# Machine-learning estimates for possibly hypothetical materials

| crystal | space group | theory | remark | result |
|---|---|---|---|---|
| CaBiO2At | I4mm, tetragonal | ML-r2SCANh | - | total (electronic + ionic) dielectric constant 31.2 |
| I4/mmm KAgO(101) on I41/a BaWO4(001) | - | ML-r2SCAN+rVV10 with HSE06 band edges | - | barrier height for holes going from KAgO to BaWO4 2.73 eV |
| AuZn/AlN(000-1) | - | ML-r2SCAN with HSE06 band edges | this method failed a lab check | Schottky barrier height for electrons 3.34 eV |
| a-SiO2/(Ca,La)O_x/a-HfO2 (Ca:La = 50:50 in the interlayer) | - | ML-r2SCAN | a learned potential made the glass; this method failed a lab check; the HfO2 is largely crystalline | threshold-voltage change (ΔV_TH) -0.789 V |
| In0.375Ga0.625As0.0625Sb0.9375/AlSb heterojunction, pseudomorphic on InAs0.9375Sb0.0625(001) | - | ML-HSE06 + spin-orbit coupling | this method failed a lab check | barrier height for holes going from In0.375Ga0.625As0.0625Sb0.9375 to AlSb 0.53 eV |
| glassy Y–Si–O–N (39 at.% Y, 2.1 at.% Si, 51.9 at.% O and 7.1 at.% N) | - | ML-r2SCAN+rVV10 | a learned potential made the glass | Young's modulus (Y) 108 GPa |
| Ca3Si2As4 | I4/m, tetragonal | ML-HSEsol | - | total (electronic + ionic) dielectric constant 15.2 |
| FePaGe2O8(0 0 1) | I-4m2, tetragonal | ML-r2SCAN+U | - | E_vac − E_VBM 7.68 eV |
| cubic Ar(100) on TiO2(110) [P42/mnm] | - | ML-r2SCAN+rVV10 with HSE06 band edges | - | barrier height for holes going from Ar to TiO2 -2.91 eV |
| glassy AsSbTe (atomic ratio As:Sb:Te = 31:16:53) | - | ML-r2SCAN+rVV10 | a learned potential made the glass | formation energy E_f 0.09 eV/atom |
| RaZnB2O5 | C2, monoclinic | ML-r2SCAN | - | ion-clamped dielectric constant 2.92 |
| LaCo2BiAs | P4/nmm | ML-r2SCAN | - | predicted band gap 0.00 eV |
| ordered CsBa0.5Sr0.5F3 | P21/c, monoclinic | ML-r2SCAN | - | ion-clamped dielectric constant 2.17 |
| Be in hcp Co at 400 K | - | ML-r2SCAN | - | Gibbs free energy of grain boundary segregation -0.30 eV |
| TaHfGaAl(1 2 4) | Pmmm, orthorhombic | ML-RPBE | - | oxygen adsorption energy calculated with the RPBE functional -2.06 eV |
| HgAl2Se4 | Pnma | ML-HSE06 | - | predicted band gap 2.11 eV |